Machine-learning estimates, not calculations

With ML-estimated r2SCAN, we obtain for interstitial Cd atoms in the +2 charge state in monoclinic HfO2 a migration barrier of 2.49 eV.
Calculations on Nb hopping via vacancies in GaN [P63mc] (wurtzite, on Ga's site, paired with a vacancy of Ga, charge -2) with estimated r2SCAN yield a diffusion barrier of 2.55 eV.
Calculations on H_Si bound to a nearest-neighbour Si vacancy [0] in SiC (3C) with surrogate r2SCAN yield a hopping barrier for long-range diffusion of 4.58 eV.
Calculations on W atom at an interstitial site in charge state +2 in SnO2 (rutile) with surrogate r2SCAN yield a migration barrier of 1.38 eV.
With ML-r2SCAN, we obtain for Ti migration by the interstitial mechanism in AlN [P63mc] (wurtzite, charge 0) a hopping barrier for long-range diffusion of 1.87 eV.
Calculations on the interstitial Re atom in the +3 charge state in germanium with estimated HSE06 yield a migration energy of 1.23 eV.
Calculations on S(i) carrying total charge -2 in GaAs (zinc-blende) with ML-estimated r2SCAN yield a migration barrier of 1.06 eV.
With ML-r2SCAN, we obtain for interstitially diffusing Ru in charge state 0 in Al2O3 [C2/m] (θ-phase) a migration energy of 0.63 eV.